Estimates, from a fitted model

For each compound: ML-estimated shear modulus [GPa]; ML-estimated thermal conductivity λ [W/(cm K)]; ML-estimated volume per atom [Å³]
K₂GaAgP₂ | 17.2 0.014 25.8
AgZn₂AlS₄ | 27.5 0.017 20.3
C₀.₈P₀.₂ | 59 0.62 10.74
Cr₁.₈₄P₀.₁₆O₃ (#167) | 112 0.08 9.74
TiZnNi₂As₂ | 53 0.024 14.55
Eu₆HC₄S₆N₇ | 25.9 0.033 17.69
Ti₃Cu₀.₉₉Pd₀.₁₁C₁.₈ | 94 0.18 12.34
Ti₆AlMo₀.₂Si₀.₈C₄ (#194) | 135 0.24 12.33
Co₂FeNbO₆ | 64 0.034 10.58
Ni₆Si₅ | 81 0.20 11.74
Cu₀.₉₆Zn₀.₀₄ | 49.2 2.7 11.84
Ca₃Sn₅ | 21.2 0.12 27.9
Zn₃MoO₆ | 39.2 0.023 12.07
SiTe | 18.9 0.039 26.9
Dy₀.₄Nd₀.₆ | 18.1 0.09 32.9
AlC₁₉H₁₄N₂ | 5.8 0.046 10.75